Surrogate-model predictions

Task: estimate the ML-r²SCAN+rVV10 result for Pm-3m HoRh(110) on I-42d CdGeAs2(110) (remark: this method failed a lab check: work of separation).
Answer: work of interfacial separation 2.15 J/m²

Task: estimate the ML-r²SCAN+rVV10 result for P63/mmc Ti(10-10) on F-43m ScAuSn(100) (remark: this method failed a lab check: work of separation).
Answer: work of interfacial separation 3.25 J/m²

Task: estimate the ML-r²SCAN+rVV10 result for Im-3m W(100) on Pm-3m TbHg(110).
Answer: work of interfacial separation 3.46 J/m²

Q: What does ML-r²SCAN+rVV10 give for orthorhombic Fe3C(010) covered by C15 YNi2(110)?
A: The work of interfacial separation is 4.02 J/m².

Q: What does ML-r²SCAN+rVV10 give for P63/mmc Pt2B(0001) on R-3m Bi(0001)?
A: The work of interfacial separation is 1.64 J/m².

Q: What does ML-r²SCAN+rVV10 give for Fd-3m SrPd2(111) on Fm-3m ThN(100)?
A: The work of interfacial separation is 1.57 J/m².

Task: estimate the ML-r²SCAN+rVV10 result for TaN(10-10) (P-6m2) covered by α2-Ti3Al(10-10).
Answer: work of interfacial separation 3.81 J/m²

Q: What does ML-r²SCAN+rVV10 give for hexagonal InGaO3(10-12) covered by cubic TiN(100) (remark: this method failed a lab check: work of separation)?
A: The work of interfacial separation is 2.14 J/m².

Task: estimate the ML-r²SCAN+rVV10 result for hexagonal Ti5Si3(10-10) covered by cubic YbHg(110).
Answer: work of interfacial separation 2.59 J/m²

Task: estimate the ML-r²SCAN+rVV10 result for fluorite ThO2(111) covered by orthorhombic NiSi(001) (remark: this method failed a lab check: work of separation).
Answer: work of interfacial separation 1.46 J/m²

Q: What does ML-r²SCAN+rVV10 give for hexagonal YGa2(10-11) covered by orthorhombic Ti3B4(001)?
A: The work of interfacial separation is 2.4 J/m².

Q: What does ML-r²SCAN+rVV10 give for Fd-3m SrPd2(111) on P21/c MoO2(10-1)?
A: The work of interfacial separation is 1.9 J/m².